Predictions of a model fitted to DFT for materials that may not exist.

crystal; symmetry; functional; CIE L*
Ca6Ni2Sb3Pd; P-3m1; ML-r2SCAN+rVV10; 71.1
As2LiYZr2; No. 107; ML-r²SCAN; 69.6
Ga3In2NiPt3; No. 6; ML-r²SCAN; 80.0
Ti2VCuTe2S4; R3m; ML-r²SCAN; 67.5
GaLaMgPt; No. 38; ML-r²SCAN; 78.5
Co5Fe4Lu16Pt15; No. 67; ML-r²SCAN; 78.2
MnZn2Ga; Cmcm; ML-r²SCAN; 81.1
N3Sc4Te; No. 194; ML-r²SCAN; 53.6
Ag6Cu4Mg45V6Y9; No. 2; ML-r²SCAN; 84.4
Ca4Pd5MgP6; Immm; ML-r²SCAN; 66.7
Co5RuSn4V3Zr4; No. 29; ML-r²SCAN; 79.0
CaGa2Rh; No. 62; ML-r²SCAN; 76.8
GeMnPd7SnTi; No. 25; ML-r²SCAN; 79.6
Ge3IrY3; No. 12; ML-r²SCAN; 70.4
Ba4Bi8Zn; No. 25; ML-r2SCAN+rVV10; 76.7
C5Ni3Sc4; No. 157; ML-r²SCAN; 72.6
Hf3ZrB2; Pnma; ML-r²SCAN; 75.4
Mg2Ni3Sc; No. 65; ML-r²SCAN; 76.6
Ag4Au8SeTe2; No. 139; ML-r2SCAN+rVV10; 79.0
Sb4Th5; No. 193; ML-r²SCAN; 72.1
Mn2ZrGa; P4/mmm; ML-r²SCAN; 77.7
La4Ni2Pd6RbSi4; No. 166; ML-r²SCAN; 74.2
Ga20In3Ru6; No. 148; ML-r²SCAN; 76.9
Ba3Ga12Mn2; No. 71; ML-r²SCAN; 80.6
BiCaPt4; No. 216; ML-r²SCAN; 79.5
CCo2SnY2; No. 71; ML-r²SCAN; 74.7
CrGa8U2; No. 123; ML-r²SCAN; 82.2
Sc6Co2Ag; Immm; ML-r²SCAN; 79.0
Ba3In2PdPt2Zn; No. 160; ML-r²SCAN; 75.0
Cu2HgSe4Sn; No. 121; ML-r²SCAN; 60.6
Zr2Ni9Cu; P4/mmm; ML-r²SCAN; 82.9
GaIr2Si2; No. 65; ML-r²SCAN; 69.0